Estimates, from a fitted model

For each compound: ML-estimated lattice thermal conductivity [W/(m K)]; ML-estimated Debye temperature Θ_D [K]; ML-estimated bulk modulus B [gigapascals]; ML-estimated Young's modulus [GPa]
AuLiAs<sub>2</sub> is 1.53 205 57 53
Ag<sub>2</sub>K<sub>3</sub>Br<sub>5</sub> is 0.61 160 20.3 22
NiLiAs is 3.13 307 77 78
Ru<sub>2</sub>CuTa is 10.4 366 243 280
Pt2Au is 4.29 219 247 150
Bi<sub>3</sub>Tl<sub>3</sub>Zr<sub>2</sub>Se<sub>10</sub> is 0.64 162 37.4 46
ScSiTe<sub>3</sub> is 2.24 193 30.1 43
CoSi0.92In0.08 is 6.9 587 194 280